crystal, space group, system, theory, remark, result
Cu dissolved in Ti at 600 K, -, -, ML-r²SCAN, -, Gibbs energy of GB segregation -0.40 eV
ZrGa2/InAlP2(001) interface, -, -, ML-r²SCAN with HSE06 band edges, this method failed a lab check, Schottky barrier to the conduction band 0.98 eV
InAlAs (25% In)/AlGaAs (6.25% Al) heterojunction grown on InP(001), -, -, ML-HSE06+SOC, this method failed a lab check, E_v(In0.25Al0.75As) - E_v(Al0.0625Ga0.9375As) -0.48 eV
ordered Hf0.5Ti1.5C, P-3m1, (01-12) slab, ML-RPBE, -, RPBE adsorption energy of C 0.37 eV
RhTa2Ti, F-43m, -, ML-r²SCAN, -, bulk modulus B 206 GPa
calcium pyrotantalate, Fd-3m, H in an interstitial position, "an ML model of the study of a defect (r²SCAN, against HSE06's band edges)", further charges may be stable, ΔE_f of the defect at midgap under optimal growth conditions for its formation 0.61 eV
AgCu2Ga7, P4/mnc, -, ML-r²SCAN, -, shear modulus μ 26.6 GPa
Te64Zr36 glass, -, -, ML-r²SCAN+rVV10, a learned potential made the glass, dens. 5.68 g/cm3
Li6LaMg3Np2Se12, C2, N on Np's site, ML-r²SCAN+rVV10 with HSE06 band edges, further charges may be stable, (0/1-) defect level above the top of the valence band 1.01 eV
Nb2Se/β-Ga2O3(001) interface, -, -, ML-r²SCAN with HSE06 band edges, this method failed a lab check, Schottky barrier to the conduction band 0.10 eV
α-BaHfO8P2, -, "single Ba ↔ Hf site swap, charge: 0", ML-r²SCAN, -, close anti-site pair energy 4.96 eV
interface between Ag(001) and scheelite-structured PbWO4(001), -, -, ML-r²SCAN+rVV10 with HSE06 band edges, -, Schottky barrier to the conduction band 1.09 eV
Sb41P40In19 glass, -, -, ML-r²SCAN+rVV10, a learned potential made the glass, formation energy per atom -0.06 eV per atom
InO6Rh2Y, C2/c, -, ML-DD-r²SCANH with spin-orbit coupling, -, estimated bandgap energy 2.73 eV
Cl2H16O8Te22, P-1, -, ML-r²SCAN+rVV10, -, hole mass 1.35 m0
N9H14O5, P21, -, ML-r²SCAN+rVV10, -, effective mass of electrons 21.0 m0